formula & functional & remark & ideal work of separation (W$_{sep}$) [J m⁻²] \\
\hline
rhombohedral NiTiO$_{3}$ (0001)/cubic SrS (100) junction & ML-r²SCAN+rVV10 & this method failed a lab check & 1.13 \\
Pa-3 PtP2(110) on Pnma CaSnO3(001), fit 2 & ML-r²SCAN+rVV10 & this method failed a lab check & 1.92 \\